Properties predicted by machine learning for known or invented materials (not calculations):

1. crystalline TaAlN2 on amorphous HfO2 with 2 O/nm² between them: ML-r2SCAN meta-GGA (remark: a learned potential made the glass; this method failed a lab check) EWF 4.17 eV